Machine-learning estimates, not calculations

| Crystal | Theory | Remark | Result |
|---|---|---|---|
| hexagonal Hf<sub>5</sub>Ge<sub>3</sub>(0001) deposited on 413 MAX phase AlTi<sub>4</sub>N<sub>3</sub>(0001) | ML-predicted r2SCAN+rVV10 | - | work of interfacial separation 4.16 J/m^2 |
| pyrochlore bismuth iridate (111) deposited on β-W(111) | ML-predicted r2SCAN+rVV10 | - | work of interfacial separation 4.67 J/m^2 |
| rhombohedral RbTmS<sub>2</sub>(10-14) deposited on trigonal barium antimonate (11-20) | ML-predicted r2SCAN+rVV10 | - | work of interfacial separation 0.87 J/m^2 |
| Fm-3m NbC(100) on P4/mbm YB4(001) | ML-predicted r2SCAN+rVV10 | - | work of interfacial separation 2.3 J/m^2 |
| Pm-3m VIr3(100) on P6/mmm LaZn5(0001) | ML-predicted r2SCAN+rVV10 | - | work of interfacial separation 4.47 J/m^2 |
| cubic magnesium ditelluride (100) deposited on half-Heusler lithium zinc nitride (100) | ML-predicted r2SCAN+rVV10 | - | work of interfacial separation 0.57 J/m^2 |
| CuZn(110)/tantalum hemicarbide (01−12) (anti-CdI2 type) interface | ML-predicted r2SCAN+rVV10 | this method has passed no lab check, and failed one on pairs that react | work of separation (WoS) 3.43 J/m^2 |
| Fm-3m Yb(111) on P63/mcm Zr5Al3C(10-10) | ML-predicted r2SCAN+rVV10 | - | work of interfacial separation 2.11 J/m^2 |
| Fd-3m LuIr2(111) on Pm-3m LiTl(100) | ML-predicted r2SCAN+rVV10 | - | work of interfacial separation 2.56 J/m^2 |
| Im-3m Mo(100) on P63/m PrBr3(11-20) | ML-predicted r2SCAN+rVV10 | this method failed a lab check: work of separation | work of interfacial separation 0.89 J/m^2 |
| tetragonal Ba<sub>2</sub>TiSi<sub>2</sub>O<sub>8</sub>(100) deposited on rhombohedral gallium oxide (0001) | ML-predicted r2SCAN+rVV10 | - | work of interfacial separation 1.25 J/m^2 |
| tetragonal AgYTe<sub>2</sub>(001) deposited on rhombohedral barium hexafluorosilicate (10-10) | ML-predicted r2SCAN+rVV10 | - | work of interfacial separation 0.55 J/m^2 |
| cubic ScPd<sub>3</sub>(110) deposited on hexagonal copper scandium oxide (11-22) | ML-predicted r2SCAN+rVV10 | this method failed a lab check: work of separation | work of interfacial separation 2.44 J/m^2 |
| hexagonal tungsten carbide (10-11) deposited on antifluorite magnesium silicide (111) | ML-predicted r2SCAN+rVV10 | this method failed a lab check: work of separation | work of interfacial separation 2.61 J/m^2 |
| Fm-3m NdTe(100) on Fm-3m CdO(100) | ML-predicted r2SCAN+rVV10 | this method failed a lab check: work of separation | work of interfacial separation 1.52 J/m^2 |
| antiperovskite Ti<sub>3</sub>InN(100) deposited on trigonal SrZn<sub>2</sub>As<sub>2</sub>(10-11) | ML-predicted r2SCAN+rVV10 | this method failed a lab check: work of separation | work of interfacial separation 1.93 J/m^2 |